Machine-learning estimates, not calculations

| formula | system | functional | complex binding energy (positive = bound) for Fermi level at the host's own trapped hole's level [eV] |
|---|---|---|---|
| monoclinic hafnium oxide | W atom occupying a Hf lattice site neighboring a vanadium interstitial defect | estimated DFT-HSE06 | -1.05 |